Surrogate-model predictions

According to ML-HSE, a Cl atom occupying an O lattice site paired with a Li atom occupying a Ga lattice site (Cl_O–Li_Ga) in monoclinic gallium sesquioxide has a binding energy (positive if they attract) (between neutral defects) of 4.23 eV.
According to estimated HSE, a Sc atom occupying a Ga lattice site paired with F at an interstitial site (Sc_Ga–F_i) in CuAu-type In0.5Ga0.5As (chemically ordered alloy) has a binding energy (positive if they attract) (between neutral defects) of 0.38 eV.
According to ML-estimated HSE, a Mg atom occupying a Zr lattice site paired with a Nb atom occupying a Zr lattice site (Mg_Zr–Nb_Zr) in m-zirconium(IV) oxide (remark: shallow levels aren't counted) has a transition level above valence band (-2/-3) of 4.84 eV.
At the estimated HSE level, a Zn atom occupying a Si lattice site paired with a vacancy on the Si sublattice (Zn_Si–V_Si) in β-trisilicon tetranitride shows a binding energy (positive if they attract) (Fermi level at the conduction band's bottom) of -2.57 eV.
At the ML-HSE level, a Ti atom occupying a Hf lattice site paired with Mn at an interstitial site (Ti_Hf–Mn_i) in hafnium(IV) oxide (HfO2) (Pca2_1, #29) shows a binding energy (positive if they attract) (between neutral defects) of 0.78 eV.
According to surrogate HSE, a P atom occupying an Al lattice site paired with a Ta atom occupying an Al lattice site (P_Al–Ta_Al) in theta-aluminum(III) oxide has a binding energy (positive if they attract) (P_Al(+1) + Ta_Al(+1) → P_Al–Ta_Al(+2)) of 0.76 eV.
According to ML-estimated HSE, interstitial H next to interstitial Na in α-quartz SiO2 (P3221) has a binding energy (positive if they attract) (H_i(+1) + Na_i(+1) → H_i–Na_i(+2)) of -1.13 eV.
At the ML-predicted HSE level, an Al atom occupying a Si lattice site paired with a K atom occupying a Hf lattice site (Al_Si–K_Hf) in hafnon (hafnium(IV) silicate) shows a binding energy (positive if they attract) (Al_Si(-1) + K_Hf(-2) → Al_Si–K_Hf(-3)) of -0.43 eV.
According to estimated HSE, an O atom occupying a Sb lattice site paired with a Zn atom occupying a Ga lattice site (O_Sb–Zn_Ga) in gallium(III) antimonide-I (remark: shallow levels aren't counted) has a transition level above valence band (0/-2) of 0.7 eV.
At the surrogate r²SCAN level, V_Al-mediated K_Al diffusion in fcc aluminium shows a migration barrier of 1.38 eV.
According to ML-HSE, a Na atom occupying a La lattice site paired with an Y atom occupying a La lattice site (Na_La–Y_La) in A-lanthanum sesquioxide has a binding energy (positive if they attract) (Fermi level at mid-gap) of 0.1 eV.
According to estimated HSE, Hf_i migration in bixbyite scandium sesquioxide (+2 charge state) has a migration barrier of 2.12 eV.